# Neural-network predictions for possibly hypothetical materials

| crystal | functional | result |
|---|---|---|
| film of tetragonal LiOH(001) on tetragonal MgGeAs2(110) | ML-r²SCAN+rVV10 with HSE06 band edges | VBO (LiOH − MgGeAs2) -1.70 eV |
| film of rhombohedral Sb2Te2Se(0001) on TiO2(101) [P4_2/mnm] | ML-r²SCAN+rVV10 with HSE06 band edges | VBO (Sb2Te2Se − TiO2) 2.60 eV |
| film of tetragonal Bi2OS2(001) on cubic La2Hf2O7(110) | ML-r²SCAN+rVV10 with HSE06 band edges | VBO (Bi2OS2 − La2Hf2O7) 1.63 eV |
| film of trigonal BaMg2As2(0001) on orthorhombic Ta3N5(110) | ML-r²SCAN+rVV10 with HSE06 band edges | VBO (BaMg2As2 − Ta3N5) 1.22 eV |
| film of monoclinic TlAsS2(001) on orthorhombic Bi2GeO5(100), fit 2 | ML-r²SCAN+rVV10 with HSE06 band edges | VBO (TlAsS2 − Bi2GeO5) 2.00 eV |
| I41/a CaZnF4(001) on P63mc ZnO(11-20) | ML-r²SCAN+rVV10 with HSE06 band edges | VBO (CaZnF4 − ZnO) -2.54 eV |
| film of orthorhombic Cu2MgSiSe4(110) on rhombohedral ZnPdF6(01-12) | ML-r²SCAN+rVV10 with HSE06 band edges | VBO (Cu2MgSiSe4 − ZnPdF6) 2.78 eV |
| film of orthorhombic SrCaSi(100) on cubic AlP(110) | ML-r²SCAN+rVV10 with HSE06 band edges | VBO (SrCaSi − AlP) 1.43 eV |
| film of cubic La2Zr2O7(110) on cubic KI(100) | ML-r²SCAN+rVV10 with HSE06 band edges | VBO (La2Zr2O7 − KI) -0.68 eV |
| film of rhombohedral AlF3(01-12) on orthorhombic Ag2BaSnS4(001) | ML-r²SCAN+rVV10 with HSE06 band edges | VBO (AlF3 − Ag2BaSnS4) -6.76 eV |
| F-43m CdS(110) on P42/mnm GeO2(110) | ML-r²SCAN+rVV10 with HSE06 band edges | VBO (CdS − GeO2) 1.97 eV |
| film of cubic MgRh2O4(111) on hexagonal InGaO3(0001) | ML-r²SCAN+rVV10 with HSE06 band edges | VBO (MgRh2O4 − InGaO3) 1.69 eV |